| Compound | Symmetry | Method | Remark | Highest optical phonon frequency at Γ [cm⁻¹] |
|---|---|---|---|---|
| Nb4ZnCd2Co3P2O21 | P-1 | ML-r²SCAN+U | without LO-TO splitting | 1041 |
| SrAl2As2O7 | R32 | ML-r2SCAN | without LO-TO splitting | 1020 |
| Y2S3O12 | C2/c | ML-r2SCAN | without LO-TO splitting | 1280 |
| C8H8Cl2N4Cd | P-3 | ML-r²SCAN+rVV10 | without LO-TO splitting | 3406 |